Formula & Theory & Remark & Barrier height Φ$_{Bn}$ [eV] \\
\hline
Fm-3m Au(111) on P63mc GaN(11-20) & ML-r2SCAN+rVV10 with HSE06 band edges & this method failed a lab check & 1.31 \\
tetragonal AlGaAs$_2$(112) [zincblende (110)] contacted by 3C-Ag(111) & ML-r2SCAN+rVV10 with HSE06 band edges & this method failed a lab check & 0.99 \\
orthorhombic Rb$_2$P$_3$(111) contacted by hexagonal LaCu$_2$(10$\bar{1}$0) & ML-r2SCAN+rVV10 with HSE06 band edges & this method failed a lab check & 0.53 \\
orthorhombic InGaN$_2$(100) [wurtzite (11-20)] contacted by H-phase Ti$_2$AlN(0001) & ML-r2SCAN+rVV10 with HSE06 band edges & this method failed a lab check & -0.30 \\